# Predictions of a model fitted to DFT (not first-principles results)

With ML-r²SCAN, we obtain for the Pt3Sc (001) surface in Pmmn an energy of fluorine adsorption with the regularized-restored SCAN (r²SCAN) functional of -0.84 eV.

With ML-HSE, we obtain for substitutional arsenic on the oxygen site in ordered Sn0.75Si0.25O2 in Immm (remark: further charges may be stable) an E(0/+1) - E_VBM of 2.39 eV.

With ML-r²SCAN+rVV10 with HSE06 band edges, we obtain for Fm-3m NdTe(100) on P4mm BaTiO3(100) (remark: this method failed a lab check; 4f levels left out) an n-type barrier height of 0.02 eV.

With ML-r²SCAN+rVV10, we obtain for C11H17Cl3O4 in P2_1 a G of 5.6 GPa.

Calculations on the Zn9Ti2GeO15 (0001) surface in R-3 with ML-r²SCAN yield a surface energy of 0.83 J m-2.

With ML-r²SCAN, we obtain for W3Zr2B3 in P4/mbm a bare plasma frequency ωpl of 3.39 eV.

With ML-r²SCAN+rVV10, we obtain for Sc(0001) on top of YB6(111) (remark: this method failed a lab check) a reversible work per unit area to separate the interface into two free surfaces of 3.13 J m-2.

With ML-r²SCAN+rVV10, we obtain for Cu(001) on ZrO2(001) (baddeleyite structure) (remark: this method failed a lab check) a reversible work per unit area to separate the interface into two free surfaces of 1.20 J m-2.

Calculations on AlMg2Sm3 in P4/mmm with ML-r²SCAN yield a bulk modulus K of 46.3 GPa.

With ML-HSE, we obtain for Sc2Mg3GeS4 in C2/m a clamped-ion dielectric permittivity ε(∞) of 8.8.

With ML-r²SCAN, we obtain for amorphous Te69Ti20La11 oxide (remark: a learned potential made the glass) an ε(0) of 22.6.

Calculations on KCu2BrCl2 in P21/m with ML-r²SCAN+rVV10 yield a formation energy per atom of -1.08 eV atom⁻¹.

Calculations on an α-W(100)/hexagonal MoSe2(0001) Schottky contact with ML-r²SCAN+rVV10 with HSE06 band edges (remark: this method failed a lab check) yield an n-type barrier height of 0.60 eV.

Calculations on the Cd0.25Zn0.75O/Al0.75Ga0.25N interface on AlN(0001) with ML-HSE06 with spin–orbit coupling (remark: this method failed a lab check) yield a barrier height for holes going from Cd0.25Zn0.75O to Al0.75Ga0.25N of 0.87 eV.

With ML-r²SCAN, we obtain for an Au3Y/a-SiO2 stack (remark: a learned potential made the glass) a work of separation W_sep without relaxation of 0.90 J m-2.

Calculations on SrZrO3/KNbO3 on Ba0.5Pb0.5Hf0.75Ti0.25O3(001) with an ML model of a dielectric-dependent hybrid with spin–orbit coupling (remark: this method failed a lab check) yield a barrier height for electrons going from SrZrO3 to KNbO3 of -2.51 eV.

With ML-r²SCAN, we obtain for the RuNi2La2 (010) surface in C2/c a vacuum work function of 2.81 eV.

Calculations on the Td-tantalum iridium tetratelluride (010) surface with ML-RPBE yield a H adsorption energy (RPBE) of 0.70 eV.

Calculations on V3Se4 in P4_2/mnm with ML-r²SCAN, quasi-harmonic to first order yield a r2SCAN-calculated average linear thermal expansivity at T = 300 K of 12.2 10⁻⁶/K.

Calculations on a tetragonal TiAl3(112)/hexagonal WSe2(0001) Schottky contact with ML-r²SCAN+rVV10 with HSE06 band edges (remark: this method failed a lab check) yield an n-type barrier height of 0.50 eV.

With ML-r²SCAN, we obtain for crystalline NbW on amorphous ZrO2 with 7 O/nm² between them (remark: a learned potential made the glass; this method failed a lab check) a Φm,eff of 4.12 eV.

Calculations on Ti2Y2N3 in C2/m with ML-r²SCAN yield a predicted electronic band gap of 0.00 eV.

Calculations on an α-Al(100)/half-Heusler TmNiSb(100) Schottky contact with ML-r²SCAN+rVV10 with HSE06 band edges (remark: this method failed a lab check; 4f levels left out) yield an n-type barrier height of 0.15 eV.

Calculations on ordered Al0.375In0.125Ga0.5As0.25P0.75 in Cm (absolute temperature 300 K) with ML-r²SCAN yield a lattice thermal conductivity without isotope scattering of 29.8 W/(m K).

Calculations on the Ba0.5Pb0.5SnO3/KTaO3 interface on KTaO3(001) with an ML model of a dielectric-dependent hybrid with spin–orbit coupling (remark: this method failed a lab check) yield a barrier height for holes going from Ba0.5Pb0.5SnO3 to KTaO3 of 0.34 eV.

Calculations on a hydrogen interstitial in orthorhombic lanthanum rhodium oxide with ML-r²SCAN with HSE06 band edges (remark: further charges may be stable) yield an E(-1/0) - E_VBM of 1.89 eV.

With an ML model of the study of a defect (r²SCAN, against HSE06's band edges, with one trapped carrier's self-interaction removed), we obtain for substitutional sodium on the calcium site in rankinite (tricalcium disilicate) (remark: further charges may be stable) a defect formation energy for a midgap Fermi level, minimized over the allowed atomic chemical potentials of -0.27 eV.

Calculations on amorphous Si20.3B12.2Ta2.4O65 with ML-r²SCAN+rVV10 (remark: a learned potential made the glass) yield a mass density (ρ) of 2.49 g/cm³.

With ML-r²SCAN, we obtain for Sn2PtCa2 in C2/m a G of 30.7 GPa.

Calculations on a VSe2 contact to 1L-MoSe2 with ML-r²SCAN+rVV10 yield an ideal work of separation (unrelaxed) of 0.32 J m-2.

With ML-r²SCAN+rVV10 with HSE06 band edges, we obtain for Ni(111) on Li2O(111) (antifluorite structure) an n-type barrier height of 5.03 eV.

Calculations on AlVMoO6 in P42nm with ML-r²SCAN+U yield a predicted electronic band gap of 1.07 eV.